Approximate values from a learned model for real and hypothetical materials.

ML-r²SCAN+rVV10 run on Pnnm OsSb2(110) on Fdd2 Sr3As4(110) (remark: this method failed a lab check) finished: interface separation energy = 1.0 J/m²
ML-DD-RSH-CAM run on ordered Hg0.5Zn0.5S [No. 122], S-on-Hg antisite defect (remark: further charges may be stable) finished: (+1/0) thermodynamic transition level above the valence band edge = 0.8 eV
ML-r²SCAN+rVV10 run on SrCd4Te2O3 [P21] finished: heat of formation = -1.3 eV per atom
ML-DFT (r2SCAN) run on AgAlP2O7 [P21/c], Ag and P on each other's sites, charge: 0 finished: swap energy ΔE_swap for two nearby atoms = 6.0 eV
ML-r²SCAN+rVV10 run on Na2SeO4 [No. 14] finished: heat of formation = -1.5 eV per atom
ML-DFT (r2SCAN) run on Al4Fe7TcMo4 [No. 59] finished: predicted bandgap = 0.0 eV
ML-DFT (r2SCAN) run on PtSb deposited on HfO2 (remark: a learned potential made the glass) finished: W_sep (unrelaxed) = 0.2 J/m²
ML-DFT (r2SCAN) run on Hf2CrGe5 [No. 38] finished: modulus of elasticity in shear = 74 GPa
ML-r²SCAN with HSE06 band edges run on Ba2CaWO6 [No. 87], Li-on-Ca substitution, defect formation energy minimized over growth conditions (remark: further charges may be stable) finished: formation energy with the Fermi level at midgap = -0.2 eV
ML-DFT (r2SCAN) run on Ba2LaGeN [No. 123], neutral N vacancy, nitrogen-rich environment finished: defect formation energy = 2.5 eV
ML-DFT (r2SCAN) run on VPd5Cu2 [Pbam] finished: plasma frequency = 3.1 eV
ML-DFT (r2SCAN) run on ScTaSbO6 [No. 102] finished: heat of formation = -2.7 eV per atom
ML-r²SCAN+rVV10 run on amorphous As28B18Se49S5 (remark: a learned potential made the glass) finished: tensile modulus = 18 GPa
ML-DFT (r2SCAN) run on Mo2AlN [P63/mmc], neutral N vacancy, N-rich finished: defect formation energy = 0.9 eV
ML-hybrid DFT (HSE06) run on Ba3YScS6 (12-32) [No. 167], from the bulk band edges finished: ionization energy = 5.2 eV
ML-r²SCAN+rVV10 with HSE06 band edges run on Y(0001) on YF3(010) (β-YF3 structure) finished: n-SBH = 2.6 eV